ML estimates for real and hypothetical materials (not calculations).

With ML-DFT (r2SCAN), we obtain for Y6AgZn (No. 139) a plasma frequency of 2.1 eV.